Predictions of a model fitted to DFT for materials that may not exist.

- Zr2Y2O4NI3 (#11), oxygen diffusion via vacancies, ion charge: -2, path: the easiest: ML-HSE06 on a learned potential's paths migration barrier E_m 0.92 eV
- Ca2N (R-3m), Ca migration by the interstitial mechanism, path: the easiest: ML-r2SCAN+rVV10 on a learned potential's paths migration barrier E_m 0.56 eV
- ordered Mg2.5Zn0.5Sb2 (#24), magnesium diffusion via vacancies, ion charge: 3, path: the easiest: ML-r2SCAN+rVV10 on a learned potential's paths migration barrier E_m 0.60 eV
- BaY2SnSe6 (P-1), Se migration by the vacancy mechanism, charge: -2, path: the easiest: ML-HSE06 on a learned potential's paths migration barrier E_m 0.94 eV
- Zr2InSe4 (#10), selenium diffusion via vacancies, path: the easiest: ML-r2SCAN+rVV10 on a learned potential's paths migration barrier E_m 1.16 eV
- VSnSrO5 (#15), tin diffusion via vacancies, ion charge: 3, path: the easiest: ML-HSE06 on a learned potential's paths migration barrier E_m 1.76 eV
- Ta2LaB2 (#139), diffusion of interstitial boron, path: the easiest: ML-r2SCAN on a learned potential's paths migration barrier E_m 1.09 eV
- SrOHCl (#15), strontium diffusion via vacancies, ion charge: 2, path: the easiest: ML-HSE06 on a learned potential's paths migration barrier E_m 1.06 eV